Estimated by a model fitted to DFT

We ran surrogate HSE on Be on Zr's site next to a vacancy of O in HfZrO4 in Pc (an ordered alloy) (remark: shallow levels aren't counted) and found that its transition level below conduction band (-4/-5) is 0.02 eV.
We ran ML-estimated HSE on the As–H complex (As(Si)–H(i)) in sinoite (disilicon dinitride oxide) (remark: shallow levels aren't counted) and found that its transition level below conduction band (0/-2) is 1.65 eV.
When the Mo–Li complex (Mo(In)–Li(i)) in CuAu-type In0.5Ga0.5As (an ordered alloy) is calculated with surrogate HSE (remark: shallow levels aren't counted), the transition level below conduction band (+2/+1) is 0.4 eV.
We ran ML-HSE on the W–vacancy complex (W(Ga)–v(Ga)) in monoclinic gallia (remark: shallow levels aren't counted) and found that its transition level below conduction band (+2/+1) is 2.98 eV.
When the Be–C complex (Be(Ga)–C(i)) in zinc-blende gallium(III) phosphide is calculated with ML-estimated HSE (remark: shallow levels aren't counted), the transition level below conduction band (+1/0) is 1.59 eV.
We ran ML-HSE on the vacancy–F complex (v(O)–F(i)) in bixbyite indium sesquioxide in Ia-3 (remark: shallow levels aren't counted) and found that its transition level below conduction band (+2/+1) is 2.45 eV.
We ran surrogate HSE on the Ba–Re complex (Ba(W)–Re(W)) in 2H-tungsten(IV) selenide (remark: shallow levels aren't counted) and found that its transition level below conduction band (-1/-2) is 0.3 eV.
When the S–Te complex (S(O)–Te(O)) in alpha-quartz silicon dioxide is calculated with ML-predicted HSE (remark: shallow levels aren't counted), the transition level below conduction band (0/-1) is 0.58 eV.
When the Ag–Ge complex (Ag(Ca)–Ge(Ca)) in CaF2 (calcium difluoride) in Fm-3m is calculated with estimated HSE (remark: shallow levels aren't counted), the transition level below conduction band (+3/+2) is 8.88 eV.
We ran surrogate HSE on the Be–Si complex (Be(Hf)–Si(O)) in monoclinic hafnium dioxide (remark: shallow levels aren't counted) and found that its transition level below conduction band (+6/+4) is 4.98 eV.
When the Ge–vacancy complex (Ge(In)–v(Ga)) in InGaZnO4 (indium gallium zinc oxide) in P2/m (an ordered alloy) is calculated with estimated HSE (remark: shallow levels aren't counted), the transition level below conduction band (+2/+1) is 2.79 eV.
We ran surrogate HSE on the Hf–Pd complex (Hf(Ge)–Pd(Ge)) in diamond-cubic germanium (remark: shallow levels aren't counted) and found that its transition level below conduction band (0/-1) is 0.32 eV.
When the Mg–N complex (Mg(C)–N(C)) in 4H-carborundum in P63mc is calculated with surrogate HSE (remark: shallow levels aren't counted), the transition level below conduction band (+1/0) is 2.03 eV.
We ran ML-estimated HSE on the Nb–Nb complex (Nb(Sc)–Nb(Sc)) in bixbyite scandium(III) oxide (remark: shallow levels aren't counted) and found that its transition level below conduction band (-1/-2) is 0.26 eV.
We ran ML-HSE on Na on Al's site next to Re on Al's site in θ-Al2O3 in C2/m (remark: shallow levels aren't counted) and found that its transition level below conduction band (-1/-2) is 1.53 eV.
When the K–O complex (K(i)–O(i)) in cubic diamond (carbon) is calculated with ML-HSE (remark: shallow levels aren't counted), the transition level below conduction band (+1/-1) is 2.34 eV.